Estimates, from a fitted model

# ML-estimated C_11 [GPa]; ML-estimated formation enthalpy [eV/atom]; ML-estimated thermal conductivity [W/(m K)]; ML-estimated volume per atom V₀ [Å³]
platinum monobromide: 47.6 -0.21 9.4 23.4
Cs6NaTe3IBr18: 20.8 -1.22 0.300 36.7
O5Ge2: 155 -1.65 14.3 12.53
MnAgF3 (Pm-3m): 119 -2.22 1.77 13.46
Ti5AlB2: 285 -0.56 20.9 13.94
F2: 6.3 -0.22 2.33 15.15
Ti0.38V0.62: 163 -0.03 14.6 15.27
K2.4Cs0.6Sb (Fm-3m): 25.2 -0.55 0.61 39.1
Sr0.084Ca0.036Mn2.43Al1.98Fe0.47Si3O12: 307 -2.93 4.25 9.87
EuTi0.82Nb0.18O3: 300 -3.42 2.71 12.19
ZnIr2: 389 -0.10 23.5 14.40
CeIr4Sb12: 188 -0.48 3.46 23.9
ZnFe: 165 -0.04 41.2 12.98
ZrC2: 380 -0.48 33.1 11.36
ZrAlIr: 235 -0.94 12.2 17.16
Fe0.58Mn0.42: 162 -0.03 14.6 12.22
Mo3N4: 495 -0.44 18.9 10.25
Ag0.2Cu0.8: 164 0.03 276 12.87
Ga0.5Sc0.5N: 291 -1.32 15.0 12.08
Al0.704As0.176Ta0.08Ni3.04: 255 -0.37 12.0 11.46
TaAg2Pt6: 316 -0.30 27.9 15.51
ZrGe2Ni2 (I4/mmm): 220 -0.63 28.0 14.65
AlNiSn2: 138 -0.27 46.6 19.11
Mn2SbSn (I-4m2): 93 -0.14 7.0 20.1
Ni0.6Cr0.4: 281 0.01 34.2 11.47
K0.25Na0.75Br: 39.4 -1.91 1.87 29.3
Rb2O5: 28.0 -0.81 0.95 19.68
Mo3Sb4.67Te2.33 (Im-3m): 173 -0.18 4.30 22.6
Sr0.99Mn0.01O2H2 (P-3m1): 89 -1.99 7.7 11.77
Cl3F11Sr3Te2: 56 -2.86 0.78 17.81
Ti0.7V0.3: 143 0.00 13.6 16.37
Ni0.95Ru0.05: 266 0.00 86 11.05